At the ML-HSE06 level, the (011) surface plane of TiZn2SiSnP3N10 [P-1, no. 2] (from the bulk band edges) shows an ionization energy of 5.37 eV. According to ML-HSE06, the (10-10) surface plane of SrMg(NH3)2(BH4)3 [P6_3/m, no. 176] (from the bulk band edges) has an ionization energy of 6.37 eV. According to ML-r2SCAN, the (110) surface of Ca6Cd3Ge3P14 [I-42d] (from the bulk band edges) has an ionization energy of 4.60 eV. According to ML-HSE06, the (001) surface plane of barium lutetium platinum oxide (BaLu2PtO5) [C222_1, no. 20] (from the bulk band edges) has an ionization energy of 3.97 eV. According to ML-r2SCAN, the (210) surface plane of YBS3 [Pna2_1, no. 33] (from the bulk band edges) has an ionization energy of 6.53 eV. At the ML-r2SCAN+rVV10 level, the (100) surface plane of zinc sulfide (ZnS) [F-43m, no. 216] (from the bulk band edges) shows an ionization energy of 5.81 eV. According to ML-r2SCAN, the (100) surface plane of GeTaN3 [Cc, no. 9] (from the bulk band edges) has an ionization energy of 6.66 eV. According to ML-HSE06, the (001) surface plane of titanium iron tin silicide (Ti2Fe4SnSi) [P4/mmm, no. 123] (from the bulk band edges) has an ionization energy of 4.12 eV.